Formula & Space group & Functional & Remark & Highest zone-center phonon [cm⁻¹] \\
\hline
tetragonal TiCoIr2 & P4/n, no. 85 & ML-DFT (r2SCAN) & without LO-TO splitting & 269 \\
monoclinic Zr2TiS6 & C2/m, no. 12 & ML-r²SCAN+rVV10 & without LO-TO splitting & 348 \\
monoclinic Y2Ti4O11 & C2/c, no. 15 & ML-DFT (r2SCAN) & without LO-TO splitting & 824 \\
FeV5Te12 & P21/m & ML-r²SCAN+rVV10 & without LO-TO splitting & 272 \\
monoclinic Ba3O2(O2) & P2_1/c, no. 14 & ML-DFT (r2SCAN) & without LO-TO splitting & 747 \\
rhombohedral KBiS2 & R-3m, no. 166 & ML-r²SCAN+rVV10 & without LO-TO splitting & 245 \\
orthorhombic RaBr2 & Pnma, no. 62 & ML-r²SCAN+rVV10 & without LO-TO splitting & 129 \\
orthorhombic SrLaScO4 & Cmc2_1, no. 36 & ML-DFT (r2SCAN) & without LO-TO splitting & 658 \\
trigonal La2O3 & P-3m1, no. 164 & ML-DFT (PBEsol) & without LO-TO splitting & 430 \\
ScB7N8 & Pm & ML-DFT (r2SCAN) & without LO-TO splitting & 1361 \\
trigonal BaCdTe2 & P3m1, no. 156 & ML-r²SCAN+rVV10 & without LO-TO splitting & 151 \\
orthorhombic La2Dy2Al4SnPd3O20 & Pmn2_1, no. 31 & ML-DFT (r2SCAN) & without LO-TO splitting & 767 \\